At the ML-HSE06 level, melt-quenched amorphous Ge–Si–Sb–Se (37 at.% Ge, 8 at.% Si, 17 at.% Sb and 38 at.% Se) (remark: a learned potential made the glass) shows a predicted Eg excluding tail states of 1.6 eV. At the ML-r²SCAN+rVV10 with HSE06 band edges level, P6/mmm NbAu2(11-20) on R-3m Ge4As2Te7(0001) (remark: this method failed a lab check) shows a Schottky barrier to the conduction band of 0.1 eV. According to ML-RPBE, CrSO4 (010) (Cmmm, #65) has an energy of adsorption of OH (GGA-RPBE) of 0.9 eV. At the ML model of a learned potential level, melt-quenched amorphous Ge–Si–Te–S (13 at.% Ge, 12 at.% Si, 66 at.% Te and 9 at.% S) shows a mass density ρm of 4.7 g/cm3.